Neural-network predictions for possibly hypothetical materials (not calculations)

## Pm-3m TbHg(111) deposited on P6₃mc ZnS(10-10) [4H polytype]
ML-r2SCAN+rVV10 with HSE06 band edges results
remark: this method failed a lab check; 4f levels left out
barrier height Φ_Bp: 2.43 eV

## Im-3m K(110) deposited on Pm-3m BaSnO₃(100)
ML-r2SCAN+rVV10 with HSE06 band edges results
remark: this method failed a lab check
barrier height Φ_Bp: 3.29 eV

## Fm-3m Ag(110) deposited on F-43m InSb(110)
ML-r2SCAN+rVV10 with HSE06 band edges results
remark: this method failed a lab check
barrier height Φ_Bp: 0.18 eV

## P4/mmm TiAl(101) deposited on Pbcm TlF(100)
ML-r2SCAN+rVV10 with HSE06 band edges results
remark: this method failed a lab check
barrier height Φ_Bp: 2.74 eV